# Properties predicted by machine learning for known or invented materials

crystal, theory, remark, work of interfacial separation per unit area [J/m^2]
Cr(110) on KCl(001) (rock salt structure), ML-r2SCAN+rVV10, this method failed a lab check, 0.4
Cr (110)/TiSi-terminated Ti5Si3 (0001), ML-r2SCAN+rVV10, this method failed a lab check, 3.7
Cu(001) on RuB2(210) (ruthenium diboride structure), ML-r2SCAN+rVV10, this method failed a lab check, 3.2
Ta (110)/ε-TaN-type TaN (10−11), ML-r2SCAN+rVV10, this method failed a lab check, 4.3